Estimates for ideal, clean interfaces

When a film of KSmS2(0001) on barium triselenide (100) is calculated with surrogate r2SCAN+rVV10, the work of separation W_sep is 0.4 J/m2.
We ran surrogate r2SCAN+rVV10 on Fm-3m Au(110) on P42/mnm MgSb2O6(101) (remark: this method failed a lab check: work of separation) and found that its work of separation W_sep is 0.79 J/m2.
We ran surrogate r2SCAN+rVV10 on a film of lead sesquioxide (100) on calcium hydride (011) and found that its work of separation W_sep is 1.23 J/m2.
We ran surrogate r2SCAN+rVV10 on R-3 Pd20Te7(01-12) on Pm-3m PbTiO3(100) (remark: this method failed a lab check: work of separation) and found that its work of separation W_sep is 0.92 J/m2.